Estimates, from a fitted model

Each compound, then its ML-estimated Debye temperature [K]
O3SmSr = 378
HgTe8V4 = 172
Ni6Cr3.84W2.16C = 421
Sb0.13Pt0.87 = 191
Cr0.74Pt5.26P = 244
BiCeNa2O6Pd2 = 334
In2NiSe4 = 184
GaRb2Se4Ta = 135
Ni5Si = 453
Ba3Ni2Ge2 = 170
Cl2Ni2S2Zn = 265
CMo6Pd6 = 381
Ga15Pt2S15 = 302
Bi0.87Sb1.13Pt = 239
Mo5P2.01B0.99 = 497
Fe4SnAs3 = 316